Rough figures, taken from calculations and perturbed at random.

In the case of a defect pair of a missing La atom and a Si atom occupying a La lattice site in hexagonal La$_2$O$_3$ (P$\bar{3}$m1, No. 164) (remark: Si_La–v_La can rearrange into a lower defect), the binding energy (positive = bound) for Si$_\text{La}^{+}$ + v$_\text{La}^{3-}$ ⇌ (Si$_\text{La}$-v$_\text{La}$)$^{2-}$ from approximate HSE06 is 0.46 eV.
Density functional theory with approximate r²SCAN puts the binding energy (positive = bound) for Zr$_\text{Hf}^{0}$ + v$_\text{Hf}^{-}$ ⇌ (Zr$_\text{Hf}$-v$_\text{Hf}$)$^{-}$ for Zr on Hf's site next to a vacancy of Hf in monoclinic HfO2 (P21/c) (remark: the host may rearrange around Zr_Hf–v_Hf(-1); the host may rearrange around v_Hf(-1)) at about 0.46 eV.
In approximate r²SCAN, the binding energy (positive = bound) for Mg$_\text{C}^{-}$ + H$_\text{i}^{0}$ ⇌ (Mg$_\text{C}$-H$_\text{i}$)$^{-}$ associated with a defect pair of H in an interstitial position and a Mg substitutional in cubic C (Fd$\bar{3}$m, No. 227) is about 3.39 eV.
For a defect pair of a Ga atom occupying a Hf lattice site and an Al atom occupying a Zr lattice site in monoclinic ordered Hf$_{0.5}$Zr$_{0.5}$O$_2$ (Pc, No. 7, alloy with ordered site occupancy) (remark: some electrons of Al_Zr–Ga_Hf(-4) may be the host's own; the host may rearrange around Al_Zr–Ga_Hf(-4); some electrons of Ga_Hf(-3) may be the host's own; the host may rearrange around Ga_Hf(-3)), approximate HSE06 gives the binding energy (positive = bound) for Al$_\text{Zr}^{-}$ + Ga$_\text{Hf}^{3-}$ ⇌ (Al$_\text{Zr}$-Ga$_\text{Hf}$)$^{4-}$ as -0.39 eV.
Going by approximate r²SCAN, the binding energy (positive = bound) for Ga$_\text{Sn}^{-}$ + v$_\text{O}^{0}$ ⇌ (Ga$_\text{Sn}$-v$_\text{O}$)$^{-}$ for Ga on Sn's site next to a vacancy of O in alpha-SnO (P4/nmm) should be about 0.02 eV.
With the approximate HSE06 functional, the binding energy (positive = bound) for Lu$_\text{Hf}^{+}$ + Ti$_\text{Hf}^{+}$ ⇌ (Lu$_\text{Hf}$-Ti$_\text{Hf}$)$^{2+}$ for Lu on Hf's site next to Ti on Hf's site in monoclinic HfO2 (P21/c) works out to -0.01 eV.
The binding energy (positive = bound) for Al$_\text{Sc}^{0}$ + Zr$_\text{Sc}^{+}$ ⇌ (Al$_\text{Sc}$-Zr$_\text{Sc}$)$^{+}$ obtained with approximate HSE06 for a defect pair of a Zr atom occupying a Sc lattice site and an Al atom occupying a Sc lattice site in bixbyite Sc$_2$O$_3$ is -0.39 eV.
Approximate r²SCAN predicts the binding energy (positive = bound) for F$_\text{O}^{+}$ + v$_\text{Mg}^{0}$ ⇌ (F$_\text{O}$-v$_\text{Mg}$)$^{+}$ for F on O's site next to a vacancy of Mg in MgO (Fm-3m) to be about 0.68 eV.
For the binding energy (positive = bound) for Ga$_\text{As}^{2-}$ + Se$_\text{As}^{+}$ ⇌ (Ga$_\text{As}$-Se$_\text{As}$)$^{-}$ of a defect pair of a Se atom occupying an As lattice site and antisite Ga on the As sublattice in zinc-blende GaAs (F$\bar{4}$3m, No. 216), approximate r²SCAN yields about 0.55 eV.
In this work, the binding energy (positive = bound) for Si$_\text{Hf}^{2-}$ + Zr$_\text{Hf}^{0}$ ⇌ (Si$_\text{Hf}$-Zr$_\text{Hf}$)$^{2-}$ for Si on Hf's site next to Zr on Hf's site in HfO2 (Pca21) at the approximate HSE06 level is 0.2 eV.
This section concerns Hf on Zr's site next to Si on Zr's site in monoclinic ZrO2 (P21/c) (remark: some electrons of Hf_Zr–Si_Zr(-2) may be the host's own; some electrons of Si_Zr(-2) may be the host's own), whose binding energy (positive = bound) for Hf$_\text{Zr}^{0}$ + Si$_\text{Zr}^{2-}$ ⇌ (Hf$_\text{Zr}$-Si$_\text{Zr}$)$^{2-}$ in approximate r²SCAN is 0.27 eV.
In the case of Al on Si's site next to Hf on Si's site in beta-Si3N4 (P63/m) (remark: some electrons of Al_Si–Hf_Si(-3) may be the host's own; some electrons of Hf_Si(-2) may be the host's own), the binding energy (positive = bound) for Al$_\text{Si}^{-}$ + Hf$_\text{Si}^{2-}$ ⇌ (Al$_\text{Si}$-Hf$_\text{Si}$)$^{3-}$ from approximate PBE0 is -0.58 eV.
The binding energy (positive = bound) for C$_\text{O}^{6+}$ + v$_\text{O}^{2+}$ ⇌ (C$_\text{O}$-v$_\text{O}$)$^{8+}$ obtained with approximate PBE0 for C on O's site next to a vacancy of O in HfZrO4 (Pc, an ordered alloy) (remark: the host may rearrange around C_O–v_O(+8); C_O–v_O(+8) may not be converged; the host may rearrange around C_O(+6); C_O(+6) may not be converged) is -0.63 eV.
For the binding energy (positive = bound) for Ge$_\text{Al}^{+}$ + Mg$_\text{Al}^{-}$ ⇌ (Ge$_\text{Al}$-Mg$_\text{Al}$)$^{0}$ for Ge on Al's site next to Mg on Al's site in wurtzite AlN (P63mc), the approximate HSE06 value is about 0.58 eV.
